Approximate values from a learned model for materials that may not exist:

ML-r²SCAN shifted to the HSE06 gap with spin–orbit coupling predicts that TlCs₂F₅ (space group C2/m, No. 12) has an index of refraction at 589 nm of 1.57.
ML-r²SCAN+rVV10 shifted to the HSE06 gap gives FLuBr6 (space group R-3) an index of refraction at 589 nm of 2.34.
ML-r²SCAN shifted to the HSE06 gap gives InPt₂Ti₂Sb (space group I-42d, No. 122) an index of refraction at 589 nm of 5.92.
ML-r²SCAN+rVV10 shifted to the HSE06 gap gives Lu₂PbSe₄ (space group Pnma, No. 62) an index of refraction at 589 nm of 3.11.